Fe2HgO4 (C2/m) by ML-r2SCAN+U, with HSE06's ε∞ => low-frequency dielectric constant 14.7
MnVF5 (Immm) by ML-r2SCAN+U and HSE06 => low-frequency dielectric constant 7.9
Mg3Fe3SiO5F9 (Pnma, No. 62) by ML-r2SCAN+U and HSE06 => low-frequency dielectric constant 8.2
HoCrO3 (Pnma) by ML-r2SCAN+U and HSE06 => low-frequency dielectric constant 15.4
ZrPb3Cl5F3 (P21/c, No. 14) by ML-DFT (r2SCAN) => low-frequency dielectric constant 29.1
SbSc2O4Br (P4/mmm, No. 123) by ML-DFT (r2SCAN) => low-frequency dielectric constant 26.2
calcium nickel palladium oxide (Ca2NiPdO6) (C2/m, No. 12) by ML-DFT (r2SCAN) => low-frequency dielectric constant 18.9
Na2BeSiSe4 (I-42m, No. 121) by ML-r2SCAN and r2SCAN+rVV10 => low-frequency dielectric constant 10.6
SrGeS2 (Pm, No. 6) by ML-HSEsol => low-frequency dielectric constant 17.9
Cs2UV3Te4S3 (C2/c, No. 15) by ML-r2SCAN and r2SCAN+rVV10 => low-frequency dielectric constant 12.0
Na2Sn(IO3)6 (R-3, No. 148) by ML-DFT (r2SCAN) => low-frequency dielectric constant 12.1
Sr2MgBi2 (Cmc21) by ML-r2SCAN and r2SCAN+rVV10 => low-frequency dielectric constant 16.4